Surrogate-model predictions

With surrogate HSE06, we obtain for rhenium on the gallium site paired with antimony replacing a gallium atom in wurtzite GaN [P63mc] a pair binding energy at total charge +4 of -1.63 eV.

With ML-predicted HSE06, we obtain for a V_O vacancy beside Ta on the Ge site in argutite (GeO2) a charge-conserving binding energy for Ta_Ge(+1) + v_O(0) + e⁻ → Ta_Ge–v_O(0) of 0.16 eV.

With estimated HSE06, we obtain for the Cl_Si-Co_i pair in 3C-SiC a charge-conserving binding energy for Cl_Si(-1) + Co_i(+1) → Cl_Si–Co_i(0) of 1.89 eV.

Calculations on In on Ga's site next to interstitial Li in beta-Ga2O3 [C2/m] with ML-predicted HSE06 yield a binding energy for all-neutral constituents of 0.03 eV.